Crystal	Space group	Functional	Remark	Result
monoclinic Mo₄Bi₆Ga₃ScO₂₆	C2/c	ML-r²SCAN+U, with HSE06's ε∞	-	static dielectric constant ε_0 48
a-Ti₀.₆Mg₀.₄O₁.₆/4H-SiC	-	ML-r²SCAN with hybrid band edges	a learned potential made the glass; this method failed a lab check	conduction band offset (CBO, Ti₀.₆Mg₀.₄O₁.₆ minus 4H-SiC) -0.2 eV
Ce2SiS5	P21/c	ML-HSE06 with spin-orbit coupling where it matters, over all directions	-	electron effective mass m* 22 m0
tetragonal InIr₂Er₂	P4/mbm	ML-r2SCAN meta-GGA	-	rigidity modulus 41 GPa